These calculated values have been blurred a little, so none is exact.

For a system consisting of the SnSe(010) [Cmcm]/rhombohedral RbNdSe2(10-11) heterojunction (remark: 4f levels left out), the approximate r²SCAN+rVV10 with HSE06 band edges VBO (SnSe − RbNdSe2) is about 1.5 eV.
Approximate r²SCAN+rVV10 with HSE06 band edges puts the VBO (Li2PdO2 − BaO) for Immm Li2PdO2(001) on Fm-3m BaO(100) at about 0.42 eV.
Property: VBO (Ca2Ge − Ag2SiO3); system: the orthorhombic Ca2Ge(100)/orthorhombic Ag2SiO3(010) heterojunction; approximate r²SCAN+rVV10 with HSE06 band edges value: 1.92 eV.
Density functional theory with approximate r²SCAN+rVV10 with HSE06 band edges puts the VBO (BaSi2O5 − WSe2) for the orthorhombic BaSi2O5(100)/hexagonal WSe2(0001) heterojunction at -0.79 eV.
The VBO (SrS2 − MnTe) that approximate r²SCAN+rVV10 with HSE06 band edges assigns to I4/mcm SrS2(001) on P63/mmc MnTe(10-10) is about -1.20 eV.
Note on P42/mnm TiO2(100) on P-4m2 AlInP2(001) [zincblende (100)]: VBO (TiO2 − AlInP2) with approximate r²SCAN+rVV10 with HSE06 band edges is about -2.28 eV.
Approximate r²SCAN+rVV10 with HSE06 band edges puts the VBO (NaInSe2 − Bi2Se3O10) for the rhombohedral NaInSe2(01-12)/monoclinic Bi2Se3O10(100) heterojunction at about 1.76 eV.
In this work, the VBO (GaP − ZnS) for the cubic GaP(111)B/hexagonal ZnS(0001)A [4H polytype] heterojunction at the approximate r²SCAN+rVV10 with HSE06 band edges level is 0.53 eV.
